MgS (magnesium sulfide) (Fm-3m, #225), Te$_{S}$ defect by an ML model of the study of a defect (r2SCAN, against HSE06's band edges, with one trapped carrier's self-interaction removed) (remark: further charges may be stable) => E$_f$(defect) at E$_F$ = (E$_V$ + E$_C$)/2 for the most favorable chemical potentials 1.02 eV
Ge$_3$SiO$_8$ (P3$_2$21, #154), Cl$_{O}$ defect, in the growth that favours it most by ML-r2SCAN with HSE06 band edges (remark: further charges may be stable) => ΔH$_f$ (E$_F$ = E$_{VBM}$ + E$_g$/2) 1.04 eV